# Properties predicted by machine learning for known or invented materials

Calculations on Hf4MgTaB2C (space group Cmcm) with ML-r²SCAN yield a shear modulus G of 101 GPa.
Calculations on amorphous Si18Ga8Se60Te14 with an ML model of a learned potential yield a specific mass of 3.90 g/cc.
Calculations on a (10-12)-oriented surface of Ca₄In₂Tc₁₅Ge₉Pt₆ (space group P6₃/mcm) with ML-r²SCAN yield a work function of 4.09 eV.
Calculations on the (010) surface of SmCu2Al2 (space group Pbcm) with ML-r²SCAN yield a work function of 3.85 eV.
Calculations on amorphous Sn65Si28Zn7 oxide with ML-r²SCAN+rVV10 (remark: a learned potential made the glass) yield a formation energy E_f of -2.03 eV per atom.
With ML-r²SCAN+rVV10, we obtain for amorphous Ti37Zr36Sr18Ni9 oxide (remark: a learned potential made the glass) a gravimetric density of 4.71 g/cc.
Calculations on W(110) on molybdenum disilicide-type MoSi₂(110) with ML-r²SCAN+rVV10 (remark: this method failed a lab check) yield an ideal work of separation (W_sep) of 5.12 J m-2.
Calculations on bilayer TaTi2S2 with ML-r²SCAN+rVV10 (remark: this method failed a lab check) yield an interfacial work of separation of 0.469 J m-2.